Output of a DFT surrogate for real and hypothetical materials (not calculations):

scandium sulfide (Sc$_2$S$_3$) [Fddd], lithium interstitial defect ($\mathrm{Li_{i}}$), Δμ at the growth limit of lowest defect ΔH$_f$; ML-r2SCAN with HSE06 band edges (remark: further charges may be stable); E$_{form}$ (E$_F$ at midgap) -0.93 eV
silicon aluminum scandium oxynitride glass (Si$_{0.85}$Al$_{0.07}$Sc$_{0.08}$O$_{1.676}$N$_{0.166}$); ML-HSE06 (remark: a learned potential made the glass); estimated E$_g$ (with band tails) 5.02 eV
ordered ZnTe$_{0.25}$Se$_{0.75}$ [R3m], bromine dopant on a selenium site ($\mathrm{Br_{Se}}$); ML-r2SCAN+rVV10 with HSE06 band edges (remark: further charges may be stable); trap level E$_t$ − E$_v$ (0/-1) 1.66 eV
Ca$_2$CuSiBiAs [P6$_3$mc]; ML-r²SCAN; bulk modulus K 55 GPa